Approximate values: calculated results with some random noise added.

Turning to P2/c InNbO4(010) on P41212 SiO2(001), the approximate r2SCAN+rVV10 with HSE06 band edges conduction band offset Ec(InNbO4) − Ec(SiO2) amounts to about -2.28 eV.
Here the conduction band offset Ec(PbSe) − Ec(TeO2) for Fm-3m PbSe(111) on P41212 TeO2(110) is given by approximate r2SCAN+rVV10 with HSE06 band edges as -1.18 eV.
System: the cubic BeS (110)/monoclinic HfS3 (001) interface; functional: approximate r2SCAN+rVV10 with HSE06 band edges; conduction band offset Ec(BeS) − Ec(HfS3): about 1.69 eV.
According to approximate r2SCAN+rVV10 with HSE06 band edges, the conduction band offset Ec(ZrSe3) − Ec(ZrO2) for the monoclinic ZrSe3 (001)/tetragonal ZrO2 (001) interface equals -1.79 eV.
For the rhombohedral TiNb3O6 (11-20)/monoclinic BiO2 (001) interface, the approximate r2SCAN+rVV10 with HSE06 band edges conduction band offset Ec(TiNb3O6) − Ec(BiO2) is about 0.5 eV.
Property: conduction band offset Ec(Cu2ZnGeTe4) − Ec(Sb2Se3); system: the kesterite Cu2ZnGeTe4 (001)/orthorhombic Sb2Se3 (100) interface; approximate r2SCAN+rVV10 with HSE06 band edges value: -0.03 eV.
For the conduction band offset Ec(Ga2O3) − Ec(ZnSnAs2) of the monoclinic Ga2O3 (100)/tetragonal ZnSnAs2 (100) interface, approximate r2SCAN+rVV10 with HSE06 band edges yields -0.1 eV.
Here the conduction band offset Ec(MgF2) − Ec(Al2O3) for P42/mnm MgF2(100) on C2/m Al2O3(100) is given by approximate r2SCAN+rVV10 with HSE06 band edges as -0.42 eV.
What does approximate r2SCAN+rVV10 with HSE06 band edges give for the conduction band offset Ec(PbI2) − Ec(MnO2) of the hexagonal PbI2 (0001) [4H polytype]/tetragonal MnO2 (101) interface? 0.8 eV.
Going by approximate r2SCAN+rVV10 with HSE06 band edges, the conduction band offset Ec(GaSe) − Ec(InSbS3) for the GaSe (0001) [P63/mmc]/orthorhombic InSbS3 (001) interface should be about 0.72 eV.
Here the conduction band offset Ec(AlInAs2) − Ec(CuI) for the tetragonal AlInAs2 (100) [zincblende (110)]/wurtzite CuI (11-20) interface is given by approximate r2SCAN+rVV10 with HSE06 band edges as -0.82 eV.
At the approximate r2SCAN+rVV10 with HSE06 band edges level, the conduction band offset Ec(TlCl) − Ec(BeSe) for Pm-3m TlCl(110) on F-43m BeSe(110) is -2.59 eV.
Based on approximate r2SCAN+rVV10 with HSE06 band edges, the conduction band offset Ec(MoO3) − Ec(Cu2SiSe3) for Pnma MoO3(100) on Cc Cu2SiSe3(010) is estimated at -0.69 eV.
